Estimated by a model fitted to DFT

Calculations on ScNi2(110) (Fd-3m) on a RbGeI3(110) (Pm-3m) substrate with ML-predicted r²SCAN+rVV10 (remark: this method failed a lab check: work of separation) yield a W_sep of 1.79 J m⁻².
Calculations on Pm-3m ScPt3(100) on P63/mmc Hf3Al3C5(0001) with ML-predicted r²SCAN+rVV10 yield a W_sep of 4.53 J m⁻².
Calculations on HfS3(001) (P21/m) on a GdNbO4(010) (C2/c) substrate with ML-predicted r²SCAN+rVV10 yield a W_sep of 0.25 J m⁻².
Calculations on CuS2(100) (Pa-3) on a W(110) (Im-3m) substrate with ML-predicted r²SCAN+rVV10 yield a W_sep of 3.36 J m⁻².
With ML-predicted r²SCAN+rVV10, we obtain for CuAu(101) (P4/mmm) on a Ta2N(11-2-1) (P-31m) substrate a W_sep of 3.13 J m⁻².
Calculations on Ti3InN(111) (Pm-3m) on a Pd3Sn(111) (Pm-3m) substrate with ML-predicted r²SCAN+rVV10 yield a W_sep of 3.85 J m⁻².
With ML-predicted r²SCAN+rVV10, we obtain for Li3N(10-10) (P6/mmm) on a Gd3NbO7(010) (Cmcm) substrate a W_sep of 1.44 J m⁻².
With ML-predicted r²SCAN+rVV10, we obtain for IrGe4(10-11) (P3121) on an Au(110) (Fm-3m) substrate a W_sep of 1.98 J m⁻².